Estimates, from a fitted model

# ML-estimated high-frequency dielectric constant; ML-estimated bulk modulus B [GPa]
Ge2 Sc2 Se1 Te4 | 16.9, 39.2
SbIn0.6Ga0.4 | 15.0, 51
CrAsO4 | 3.84, 93
Mg0.92Fe0.08O | 3.10, 165
Co1 F6 Sb1 | 2.29, 14.2
Al0.64In0.1261Ga0.23Fe0.0039N | 4.58, 189
Sm(ONa)3 | 3.05, 70
Y0.32Al0.32In0.13Ga0.23N | 5.4, 157